Predictions of a model fitted to DFT for known or invented materials

ML-r²SCAN run on PdFe4As12 (space group Im-3) finished: cohesive energy = 3.46 eV atom⁻¹
ML-r2SCAN+rVV10 run on Ga2ZnP4 (space group I-42d) finished: cohesive energy = 3.40 eV atom⁻¹
ML-r2SCAN+rVV10 run on Sn3Lu4La2S12 (space group Cm) finished: cohesive energy = 5.33 eV atom⁻¹
ML-r2SCAN+rVV10 run on MnTiCs2S4 (space group Fddd) finished: cohesive energy = 4.30 eV atom⁻¹
ML-r2SCAN+rVV10 run on CuBaSbTe3 (space group P21/m) finished: cohesive energy = 3.51 eV atom⁻¹
ML-r²SCAN run on Ca3PtSn5 (space group P-62m) finished: cohesive energy = 3.76 eV atom⁻¹
ML-r²SCAN run on LaPd2P2 (space group I4/mmm) finished: cohesive energy = 4.90 eV atom⁻¹
ML-r²SCAN run on Cu3NiTa2Si2 (space group P3m1) finished: cohesive energy = 5.45 eV atom⁻¹
ML-r²SCAN run on KZnSiO3(OH) (space group P212121) finished: cohesive energy = 4.75 eV atom⁻¹
ML-r²SCAN run on Pd8AgY3 (space group R3m) finished: cohesive energy = 4.75 eV atom⁻¹
ML-r²SCAN run on Ni5Cu5ZnNbLa3 (space group P-421m) finished: cohesive energy = 4.34 eV atom⁻¹
ML-r²SCAN run on Na3CaLuSiN4 (space group P21/m) finished: cohesive energy = 4.31 eV atom⁻¹
ML-r2SCAN+rVV10 run on Bi3CsSe5 (space group C2/c) finished: cohesive energy = 3.11 eV atom⁻¹
ML-r²SCAN run on Sc4CaO3 (space group I4/mmm) finished: cohesive energy = 5.68 eV atom⁻¹
ML-r2SCAN+rVV10 run on Th3SbAs3 (space group R3c) finished: cohesive energy = 5.90 eV atom⁻¹
ML-r²SCAN run on Ga2CaSrP2 (space group P4mm) finished: cohesive energy = 3.63 eV atom⁻¹
ML-r²SCAN run on In3GdO6 (space group P212121) finished: cohesive energy = 5.13 eV atom⁻¹
ML-r²SCAN run on Hf3ScC3N (space group I4mm) finished: cohesive energy = 7.65 eV atom⁻¹
ML-r2SCAN+rVV10 run on ZrCdBr6 (space group P-31c) finished: cohesive energy = 3.36 eV atom⁻¹
ML-r²SCAN run on Zn2Hf4N (space group Fd-3m) finished: cohesive energy = 5.47 eV atom⁻¹
ML-r2SCAN+rVV10 run on Cs3AsSe4 (space group Pnma) finished: cohesive energy = 3.05 eV atom⁻¹
ML-r2SCAN+rVV10 run on PdK2As2S6 (space group Pnma) finished: cohesive energy = 3.43 eV atom⁻¹
ML-r²SCAN run on In4NbTi8Hf6La (space group Cm) finished: cohesive energy = 4.90 eV atom⁻¹
ML-r²SCAN run on Pd9Cu8Al13La6Ca3 (space group P-4m2) finished: cohesive energy = 4.34 eV atom⁻¹
ML-r²SCAN run on Pt6NiCoMn8 (space group Cmcm) finished: cohesive energy = 4.94 eV atom⁻¹
ML-r²SCAN run on Fe6Si2AsP (space group P312) finished: cohesive energy = 4.48 eV atom⁻¹
ML-r²SCAN run on Ba7TaNiGe7Rh7 (space group Pm) finished: cohesive energy = 4.70 eV atom⁻¹
ML-r2SCAN+rVV10 run on Ga2ZnCaGe (space group I-4m2) finished: cohesive energy = 3.15 eV atom⁻¹
ML-r²SCAN run on Na9Mn6B3Ir3W2 (space group C2) finished: cohesive energy = 3.63 eV atom⁻¹
ML-r²SCAN run on In3Cd2RhLa3 (space group P-62m) finished: cohesive energy = 3.56 eV atom⁻¹
ML-r²SCAN run on SrOs2Si2 (space group I4/mmm) finished: cohesive energy = 5.99 eV atom⁻¹
ML-r2SCAN+rVV10 run on YBe2LiSe4 (space group I-4) finished: cohesive energy = 4.39 eV atom⁻¹